Estimates, from a fitted model

For each compound: ML-estimated average atomic volume [Å³]; ML-estimated formation enthalpy [eV atom⁻¹]; ML-estimated Debye temperature θ_D [kelvin]; ML-estimated compression modulus [GPa]; ML-estimated highest zone-centre phonon frequency [cm-1]
RbAsF4: 18.39 -2.50 181 11.9 630
Ag₃AsSe₄: 24.7 -0.11 159 39.3 270
SnC₈S₄F₁₂: 15.93 -1.08 171 7.7 1500
MnRb₂H₁₂O₁₄N₂: 10.82 -0.99 273 20.1 3100
Ta2PrPt2: 19.53 -0.70 208 158 210
HoOs₂: 17.68 -0.31 270 225 260
PrP2Ru3 [P6/mmm]: 15.84 -0.87 384 170 400
Ca₂PO₃N: 12.55 -2.73 523 96 1200
TiTlAu₅S₁₁F: 22.1 -0.37 174 36.2 530
RbYF₄: 16.74 -3.99 306 48.5 430
Ba₂CaLi₂(SO)₂ [I4/mmm, tetragonal]: 19.43 -2.42 335 60 530
YGa₄Os: 17.39 -0.48 332 115 260
Ba2Zn2Mn0.08Ga1.92Cr7Sn2O22: 11.57 -2.36 477 156 750
PH₆PdN₃F₆: 10.30 -1.27 285 20.1 2700
Li3RhO3: 9.30 -1.74 492 85 640
CuH₇C₅IO₂: 11.67 -0.24 234 11.7 3400
MnH₄C₆Br₂O₂: 14.53 -0.41 223 14.3 3300
H₃Na₀.₉₄Ag₀.₀₆O₂: 9.23 -1.22 374 23.5 3300
H₆C₆Br₂O: 12.50 -0.12 203 9.8 3500
CsLiMo₃S₁₀: 25.1 -0.77 192 16.6 560
Cs₂Ni₂B₁₂O₂₁: 12.01 -2.51 474 58 1600
KVO₂F₂: 14.86 -2.71 309 32.2 950
K2Ag2IrS4: 23.4 -0.66 185 31.6 370
LiTb₃Ga₂CoTe₉: 28.4 -1.01 194 42.2 260
Tl₃SnS₃: 27.4 -0.43 129 19.8 320
AlH7N2Cl4O: 13.07 -1.02 283 15.6 2900
Tl(ClMo)₃ [P6₃/m, hexagonal]: 22.7 -0.73 168 32.7 380
Nb₃Te₆Zn: 26.4 -0.59 199 59 280
Na3Li6FeO12: 10.54 -1.51 478 51 820
Ag₂MnCrF₇: 13.55 -2.31 264 66 570
K3Zn4Sb3H12O19: 11.05 -1.48 354 45.8 2600
AsRuO₄: 11.64 -1.23 432 105 880